Properties predicted by machine learning for possibly hypothetical materials (not simulated directly):

With ML-r2SCAN with HSE06's shift, we obtain for glassy As36Sb24Te40 (remark: a learned potential made the glass; this method failed a lab check) a predicted Tauc gap of 0.59 eV. Calculations on amorphous Ga59Ti41 oxide with ML-r2SCAN with HSE06's shift (remark: a learned potential made the glass; this method failed a lab check) yield a predicted Tauc gap of 4.26 eV.